Estimates, from a fitted model

For each compound: ML-estimated direct band gap [electron-volts]; ML-estimated formation enthalpy [eV/atom]; ML-estimated band gap [eV]; ML-estimated thermal conductivity [W/mK]; ML-estimated melting temperature [K]
In<sub>8</sub>Te<sub>13.78</sub>S<sub>1.22</sub> = 1.3 -0.36 1.0 0.57 904
Cs<sub>2</sub>AgBiBr<sub>5.17</sub>I<sub>0.83</sub> = 2.5 -1.23 2.2 0.31 822
Si<sub>0.096</sub>Ge<sub>0.882</sub>In<sub>0.0211</sub>Sn<sub>0.0009</sub> = 0.9 0.00 0.72 7.1 932
Li2In2SeS3 (C2/c) = 3.3 -1.07 3.2 3.8 1223
Cs<sub>1.99</sub>K<sub>0.01</sub>AgBiMg<sub>6</sub> = 0.9 -0.23 0.55 2.9 922
Ag4GeS4 (F-43c) = 1.9 -0.26 1.9 0.30 946
Na6Cd0.98Cu0.02Cl8 = 5.6 -1.94 5.3 1.4 845
Mg3Sb0.95Bi1.05 (P-3m1) = 0.9 -0.42 0.16 1.4 1143
Ge3 Ni6 Se16 Ti2 = 0.79 -0.56 0.63 1.3 1101
Ba2DyBr7 = 5.4 -2.45 5.2 0.47 1084
Ca<sub>0.97</sub>Cu<sub>0.03</sub>O = 4.2 -3.22 4.5 13 2737
H3 Se1 Si5 = 2.4 -0.06 2.0 7.5 680
Ga6 P1 = 1.0 -0.13 0.9 17 544
Ba7 Hg1 Mn3 Se11 = 2.1 -1.76 2.0 0.8 1475
AgIn0.99Sn0.01O2 (R-3m) = 3.0 -1.26 2.6 6.7 1681
Ge0.59Sn0.41S = 1.4 -0.45 1.4 1.0 900
Cu<sub>0.08</sub>Ag<sub>1.92</sub>S = 1.3 -0.12 1.2 0.31 1028
Co6 Ga1 O19 P1 Zn6 = 2.7 -1.71 2.2 4.1 1606
Cs2AgBi(ClBr2)2 = 2.8 -1.35 2.4 0.35 805
Sn0.02Ge0.98S = 1.6 -0.36 1.6 1.7 865
Yb<sub>0.0784</sub>Al<sub>1.02</sub>In<sub>1.8816</sub>Ga<sub>1.02</sub>P<sub>4</sub> = 2.3 -0.50 2.2 7.5 1390
Ba2 I1 N1 = 2.0 -1.33 1.9 1.1 1357
Cs3 Se14 V5 = 0.9 -0.88 0.58 0.72 998
Se3 Sr1 = 1.6 -1.15 1.6 1.2 1073